Estimated by a model fitted to DFT

Formula & Method & Remark & Work of separation [J/m²] \\
\hline
Ba(110)/YB$_{2}$(10$\bar{1}$1) (aluminium diboride type) stack & ML-predicted r²SCAN+rVV10 & this method has passed no lab check, and failed one on pairs that react & 1.4 \\
KMgH$_{3}$(110) (Pm$\bar{3}$m) on a ZnGeAs$_{2}$(110) (I$\bar{4}$2d) substrate & ML-predicted r²SCAN+rVV10 & - & 1.1 \\
Ta$_{2}$C(10$\bar{1}$0) (P$\bar{3}$m1) on a TaN(10$\bar{1}$1) (P$\bar{6}$m2) substrate & ML-predicted r²SCAN+rVV10 & - & 4.8 \\
P4/mmm TaRu(101) on Pnma SrTa2O6(100) & ML-predicted r²SCAN+rVV10 & this method failed a lab check: work of separation & 2.1 \\
PdGa(110) (P2$_{1}$3) on a SiO$_{2}$(10$\bar{1}$1) (P3$_{2}$21) substrate & ML-predicted r²SCAN+rVV10 & this method failed a lab check: work of separation & 1.7 \\
Hf(10$\bar{1}$1) (P6$_{3}$/mmc) on a BaNb$_{4}$O$_{6}$(001) (P4/mmm) substrate & ML-predicted r²SCAN+rVV10 & - & 2.8 \\
AgMg(110)/B-ended YB$_{2}$(0001) (aluminium diboride type) stack & ML-predicted r²SCAN+rVV10 & this method has passed no lab check, and failed one on pairs that react & 3.4 \\
Ti$_{3}$Al(0001) (P6$_{3}$/mmc) on a Ni$_{3}$Si(111) (Pm$\bar{3}$m) substrate & ML-predicted r²SCAN+rVV10 & - & 4.7 \\
ZrC(100) (Fm$\bar{3}$m) on a CaSnO$_{3}$(10$\bar{1}$4) (R$\bar{3}$) substrate & ML-predicted r²SCAN+rVV10 & this method failed a lab check: work of separation & 1.5 \\
Ba$_{3}$MgNb$_{2}$O$_{9}$(11$\bar{2}$0) (P$\bar{3}$m1) on a P$_{2}$O$_{5}$(100) (Pnma) substrate & ML-predicted r²SCAN+rVV10 & - & 1.2 \\
VIr$_{3}$(110) (Pm$\bar{3}$m) on an Al(111) (Fm$\bar{3}$m) substrate & ML-predicted r²SCAN+rVV10 & - & 4.9 \\
WSi$_{2}$(101) (I4/mmm) on a LiGa(110) (Fd$\bar{3}$m) substrate & ML-predicted r²SCAN+rVV10 & - & 2 \\